Estimates for ideal, clean interfaces

ML-r2SCAN+rVV10 predicts that orthorhombic OsP2 (010) with an orthorhombic ZrO2 (110) overlayer has a work of interfacial separation of 1.36 J/m².
ML-r2SCAN+rVV10 gives Pm-3m LaPd3(100) on P63/mcm Y5Ge3(10-10) a work of interfacial separation of 3.48 J/m².
ML-r2SCAN+rVV10 gives tetragonal LaOF (101) with a tetragonal HfH2 (101) overlayer (remark: this method failed a lab check: work of separation) a work of interfacial separation of 0.84 J/m².
ML-r2SCAN+rVV10 gives tetragonal CuAl2 (101) with a hexagonal LaCu2 (0001) overlayer a work of interfacial separation of 2.88 J/m².
ML-r2SCAN+rVV10 gives rhombohedral LiCoO2 (10-14) with a tetragonal YSi2 (001) overlayer (remark: this method failed a lab check: work of separation) a work of interfacial separation of 1.7 J/m².
ML-r2SCAN+rVV10 predicts that cubic Co (111) with a hexagonal FeSn (20-21) overlayer has a work of interfacial separation of 3.06 J/m².
ML-r2SCAN+rVV10 gives Cmc21 MoP2(010) on P63/mmc ScTe(10-13) a work of interfacial separation of 1.92 J/m².
ML-r2SCAN+rVV10 gives cubic FeSi (100) with a trigonal PtSe2 (0001) overlayer (remark: this method failed a lab check: work of separation) a work of interfacial separation of 1.41 J/m².